S4Br2O15 [P1, no. 1] | ML-r²SCAN+rVV10 and r²SCAN | largest longitudinal piezoelectric stress constant: 0.17 C/m2
C12H8Ag2FeN8 [C2/c], (100) surface | ML-r²SCAN+rVV10 | average surface stress (fxx + fyy)/2 (positive in tension): 0.10 N/m
Cu2InAlO2S2 [P1, no. 1] | ML-r2SCAN meta-GGA | hole Fröhlich parameter αh: 1.88
Rb2MgCl4 [I4/mmm, no. 139], (111) surface | ML-r²SCAN+rVV10 | average surface stress (fxx + fyy)/2 (positive in tension): 0.09 N/m
MgZnS2 [Pmc21], neutral Mg vacancy, Mg-rich | ML-r2SCAN meta-GGA | unrelaxed formation energy E_f: 6.6 eV
MgScInS4 [P2/c], at 300 K | ML-r²SCAN+rVV10 | 90% quantile of the κL-weighted phonon frequency distribution: 153 cm-1
Ca8Cd4Sb3As4P [Iba2, no. 45] | ML-HSE06 hybrid DFT | αel: 74 Å³ per formula unit
CdBe2Te3 [Cmc21, no. 36] | ML-r2SCAN meta-GGA | minimum lattice thermal conductivity κ_min: 0.549 W/m·K